Estimated by a model fitted to DFT

We ran ML-estimated DFT-r2SCAN on Zr_{i} migration in wurtzite zinc oxide (charge state +2) and found that its migration barrier is 1.14 eV.
We ran estimated DFT-HSE06 on the Sc–Ba complex (ScZr–BaZr) in monoclinic zirconia (space group P21/c) and found that its binding energy of the complex (positive if bound) for Ba_{Zr}′′ + Sc_{Zr}′ -> (Ba_{Zr}-Sc_{Zr})′′′ is -0.16 eV.
When the P–I complex (PSi–IC) in 4H-silicon carbide (space group P63mc) is calculated with ML-predicted DFT-HSE06, the binding energy of the complex (positive if bound) for I_{C}••• + P_{Si}• -> (I_{C}-P_{Si})•••• is -1.67 eV.
We ran surrogate DFT-HSE06 on Lu on Si's site next to a vacancy of N in beta-Si3N4 (space group P63/m) and found that its binding energy of the complex (positive if bound) for Lu_{Si}′ + v_{N}′ -> (Lu_{Si}-v_{N})′′ is 1.26 eV.